Within ML-r²SCAN+U+rVV10, Mn2SiTeF6 (Fdd2) is found to have a bandgap pressure coefficient α_P of 3 meV/GPa. Within ML-r2SCAN, Pd₂CrFe₃ (R3̄m) is found to have a stiffness coefficient c44 of 64.8 GPa.